Q: What does ML-r²SCAN shifted to the HSE06 gap + spin-orbit coupling give for Rb2CsBi2Cl9 (rubidium cesium bismuth chloride) (P321, trigonal)?
A: The refractive index along the c axis at 589 nm is 2.04.

Q: What does ML-r2SCAN meta-GGA give for Sr3Ca2Al5Ga intermetallic (P-6m2, hexagonal)?
A: The wavelength of the reflectance dip is 532 nm.

Task: estimate the ML-r2SCAN meta-GGA result for MgAl3 intermetallic (I4mm, tetragonal).
Answer: reflectance at 650 nm 86.0 %

Q: What does ML-r2SCAN meta-GGA give for Y2Mg3PdGa4 intermetallic (P-4m2, tetragonal)?
A: The Im(ε) at 633 nm is 17.5.